Compound	Space group	System	Theory	Remark	Transition level ε(0/−1) measured from the VBM [eV]
Ag2VO6Ta	P-1, triclinic	missing Ag atom (Va_Ag)	ML-HSE06 hybrid DFT	further charges may be stable	0.51
PtO2	R-3m, rhombohedral	N on the O site (N_O)	ML-HSE06 hybrid DFT	further charges may be stable	2.06